* orthorhombic Al2S3(100) slab (Imm2, No. 44), from the bulk band edges: ML-r2SCAN IP 6.41 eV